Approximate values from a learned model for materials that may not exist:

compound, functional, remark, formation energy [eV/atom]
melt-quenched amorphous AsTeS (atomic ratio As:Te:S = 4:4:92), ML-r²SCAN+rVV10, a learned potential made the glass, 0.08
"melt-quenched amorphous Mg–Te–Ge–O (32.2 at.% Mg, 6.6 at.% Te, 5.3 at.% Ge and 55.9 at.% O)", ML-r²SCAN+rVV10, a learned potential made the glass, -2.46